compound; method; remark; electron barrier from the first layer into the second [eV]
GaN/Mg0.25Zn0.75O on GaN(0001); ML-HSE06+SOC; this method failed a lab check; -0.04